Output of a DFT surrogate (not calculations).

ML-r2SCAN+rVV10 with HSE06 band edges predicts that Al(001) on Si2N2O(010) (sinoite structure) has a Schottky barrier to the conduction band of 3.77 eV.